# Surrogate-model predictions for real and hypothetical materials

[ML-r2SCAN] crystalline IrAl on top of amorphous Al2O3 (remark: a learned potential made the glass; this method failed a lab check): effective work function = 4.46 eV
[ML-r2SCAN] largely disordered BaZr on top of amorphous Al2O3 (remark: a learned potential made the glass; this method failed a lab check): effective work function = 3.14 eV